Estimates, from a fitted model

ML-estimated bandgap [eV]
Na₂AgSnTe₄ | 0.8
Ta₃Br₈ | 0.72
KSiAsO₅ | 5.4
YbAs₂BiO₈ | 3.5
Fe₀.₂In₁.₈O₃ | 3.0
Ge₀.₀₄TePb₀.₉₆ | 0.30
Cu1.81Ag0.19ZnGeSe4 (I-4) | 1.3
FCl | 3.7
MgAgP | 0.8
K3MnCr0.97V0.03O8 | 1.3
LiFeV₂O₇ | 1.8
FeSm1.5Al0.5O4 | 1.9
Nb2H4PF16 | 5.8
Al₀.₀₅In₀.₉₅SnAsSe | 0.59
Zn₀.₉₄Sb₀.₀₆O | 3.3
Cs₂Ga₄C₃S₁₃ | 3.6
Cs2La2SeS2Cl8 | 3.2
Nb₂CuAsS₁₀ | 1.4
CdGeSb₀.₀₁As₁.₉₉ | 0.56
Ba₂Si₁₁AgNO₂₆ | 4.1
ScCeS₃ | 1.3
Na₂HgGeS₄ | 2.6
Cs₀.₉₉K₀.₀₁H | 4.3
BaCaZnMoO₆ | 2.7
BaIn₁.₈₅Al₀.₁₅GeSe₆ | 2.2
Mo0.46W0.54S1.44Se0.56 | 1.8
GdBiO₃ | 3.1
WSe1.92S0.08 | 1.6
AsSe₃ | 1.8
Cs₂Mo₂SeO₆ | 2.3
BaCaMoPbO₇ | 2.6
CaLaAlO₄ | 5.7